Predictions of a model fitted to DFT (not calculations):

ML-r2SCAN+rVV10 with HSE06 band edges run on WSi2(110) contact to monolayer WS2 (remark: this method failed a lab check) finished: electron barrier = 0.52 eV
ML-r2SCAN+rVV10 with HSE06 band edges run on Zn(0001) contact to monolayer SnSe2 (remark: this method failed a lab check) finished: electron barrier = 0.05 eV
ML-r2SCAN+rVV10 with HSE06 band edges run on Ga(010) contact to monolayer PdS2 (remark: this method failed a lab check) finished: electron barrier = 0.63 eV
ML-r2SCAN+rVV10 with HSE06 band edges run on monolayer MoSSe (S side down) on Ti(10-10) (remark: this method failed a lab check) finished: electron barrier = 1.07 eV
ML-r2SCAN+rVV10 with HSE06 band edges run on ZrC(100) contact to monolayer h-BN (remark: this method failed a lab check) finished: electron barrier = 2.40 eV
ML-r2SCAN+rVV10 with HSE06 band edges run on ZrSiS contact to monolayer α-In2Se3 (octahedral In down) (remark: this method failed a lab check) finished: electron barrier = -0.18 eV
ML-r2SCAN+rVV10 with HSE06 band edges run on PdBi2 contact to monolayer ZrS3 (remark: this method failed a lab check) finished: electron barrier = 0.06 eV
ML-r2SCAN+rVV10 with HSE06 band edges run on Pt(100) contact to monolayer SnS2 (remark: this method failed a lab check) finished: electron barrier = 0.40 eV
ML-r2SCAN+rVV10 with HSE06 band edges run on RuO2(110) contact to monolayer MoS2 (remark: this method failed a lab check) finished: electron barrier = 1.17 eV
ML-r2SCAN+rVV10 with HSE06 band edges run on In(001) contact to monolayer MoTe2 (remark: this method failed a lab check) finished: electron barrier = 0.46 eV
ML-r2SCAN+rVV10 with HSE06 band edges run on Pb(111) contact to monolayer arsenene (remark: this method failed a lab check) finished: electron barrier = 0.59 eV
ML-r2SCAN+rVV10 with HSE06 band edges run on Nb2CS2 contact to monolayer SnSe (remark: this method failed a lab check) finished: electron barrier = 1.57 eV
ML-r2SCAN+rVV10 with HSE06 band edges run on Ti3C2Cl2 contact to monolayer ZrNCl (remark: this method failed a lab check) finished: electron barrier = 0.25 eV
ML-r2SCAN+rVV10 with HSE06 band edges run on monolayer WSSe (S side down) on TaC(100) (remark: this method failed a lab check) finished: electron barrier = 0.19 eV
ML-r2SCAN+rVV10 with HSE06 band edges run on monolayer ZrSe2 on PdBi2 (remark: this method failed a lab check) finished: electron barrier = 0.22 eV
ML-r2SCAN+rVV10 with HSE06 band edges run on Nb(110) contact to monolayer GeS (remark: this method failed a lab check) finished: electron barrier = 1.14 eV
ML-r2SCAN+rVV10 with HSE06 band edges run on Fe(110) contact to monolayer Sb2Te3 (remark: this method failed a lab check) finished: electron barrier = -0.25 eV
ML-r2SCAN+rVV10 with HSE06 band edges run on Ni(100) contact to monolayer PtS2 (remark: this method failed a lab check) finished: electron barrier = 1.25 eV
ML-r2SCAN+rVV10 with HSE06 band edges run on ZrTe2 contact to monolayer GaS (remark: this method failed a lab check) finished: electron barrier = 1.41 eV
ML-r2SCAN+rVV10 with HSE06 band edges run on monolayer α-In2Se3 (octahedral In down) on NiSi2(110) (remark: this method failed a lab check) finished: electron barrier = -0.37 eV
ML-r2SCAN+rVV10 with HSE06 band edges run on monolayer SnS2 on Pd(110) (remark: this method failed a lab check) finished: electron barrier = 0.39 eV
ML-r2SCAN+rVV10 with HSE06 band edges run on W(111) contact to monolayer Bi2Se3 (remark: this method failed a lab check) finished: electron barrier = -0.51 eV
ML-r2SCAN+rVV10 with HSE06 band edges run on VTe2 contact to monolayer PdS2 (remark: this method failed a lab check) finished: electron barrier = 0.89 eV
ML-r2SCAN+rVV10 with HSE06 band edges run on Nb(110) contact to monolayer BiOCl (remark: this method failed a lab check) finished: electron barrier = -0.45 eV